# Approximate values from a learned model for possibly hypothetical materials (not first-principles results)

BaGdMnSeS$_2$ (#63) by ML-r²SCAN+rVV10 => energy separation to the next conduction band of the same spin 0.2 eV
ZnMnF$_5$ (#15) by ML-r²SCAN+U => energy separation to the next conduction band of the same spin 1.0 eV
Ba$_2$Fe$_2$Co$_2$SnGeO$_{12}$ (#15) by ML-r²SCAN+U => energy separation to the next conduction band of the same spin 0.0 eV
Rb$_2$USb$_2$Se$_6$ (#12) by ML-r²SCAN+rVV10 => energy separation to the next conduction band of the same spin 0.1 eV
thallium cerium lanthanum sulfide Tl2CeLaS4 (P2/m) by ML-r²SCAN+rVV10 => energy separation to the next conduction band of the same spin 0.0 eV
Y$_3$Sc$_3$RuBr$_5$F$_5$ (#131) by ML-r²SCAN+rVV10 => energy separation to the next conduction band of the same spin 0.1 eV
LuMoO4Cl (P-62m) by ML-r²SCAN => energy separation to the next conduction band of the same spin 0.1 eV
CuInZrSe$_2$S (#62) by ML-r²SCAN+rVV10 => energy separation to the next conduction band of the same spin 0.0 eV